Rough figures, taken from calculations and perturbed at random.

Here the segregation energy (from the interior of GaN) for interfacial N-site O in the AlN/GaN(0001) heterostructure (areal density 2.85 × 10¹⁴ cm⁻²) is given by approximate HSE06 hybrid DFT as 0.10 eV.
If approximate r2SCAN meta-GGA is used for Mn in place of Al, Ga or In at the interface of In0.5Al0.5As on In0.5Ga0.5As(001) (1.44×10¹⁴ per cm²), the resulting segregation energy (from the interior of In0.5Ga0.5As) is about 0.03 eV.
As for N substituting for Ge at the interface between GaAs and the Ge(110) substrate (areal density 1.46 × 10¹⁴ cm⁻²), the segregation energy (from the interior of Ge) with approximate HSE06 hybrid DFT comes out at about -0.31 eV.
We report the approximate HSE06 hybrid DFT segregation energy (from the interior of Si) for the Si0.5Ge0.5/Si(110) heterojunction with Se on an interfacial Ge or Si site (areal density 1.19 × 10¹⁴ cm⁻²) (remark: the alloy is an ordered stand-in) as about -0.09 eV.
With exchange and correlation described by approximate HSE06 hybrid DFT, the segregation energy (from the interior of InP) for Mg incorporated on Al or In sites at the In0.5Al0.5As/InP(001) heterojunction interface (areal density 1.43 × 10¹⁴ cm⁻²) is about -0.1 eV.
Turning to O incorporated on As or P sites at the In0.5Ga0.5P/GaAs(001) heterojunction interface (areal density 1.56 × 10¹⁴ cm⁻²), the approximate HSE06 hybrid DFT segregation energy (from the interior of In0.5Ga0.5P) amounts to about -0.11 eV.
Approximate HSE06 hybrid DFT puts the segregation energy (from the interior of Al0.5Ga0.5As) for Mg in place of Al or Ga at the interface of Al0.5Ga0.5As on GaAs(001) (1.56×10¹⁴ per cm²) at about 0.0 eV.
Using approximate r2SCAN meta-GGA, we find that the segregation energy (from the interior of Si) for Na as an interstitial at the interface of Ge on Si(111) (1.95×10¹⁴ per cm²) is -0.21 eV.
For interstitial hydrogen at the interface of germanium grown on (001)-oriented Si0.25Ge0.75 (areal density 1.59 × 10¹⁴ cm⁻²) (remark: the alloy is an ordered stand-in), the segregation energy (from the interior of Ge) at the approximate HSE06 hybrid DFT level of theory is about -0.03 eV.
According to approximate r2SCAN meta-GGA, the segregation energy (from the interior of Si) for Pb substituting for Ge or Si at the Ge/Si(110) heterointerface (areal density 1.59 × 10¹⁴ cm⁻²) equals about 0.02 eV.
With exchange and correlation described by approximate HSE06 hybrid DFT, the segregation energy (from the interior of In0.25Ga0.75As) for Se in place of As at the interface of In0.25Ga0.75As on GaAs(001) (1.56×10¹⁴ per cm²) is about 0.07 eV.
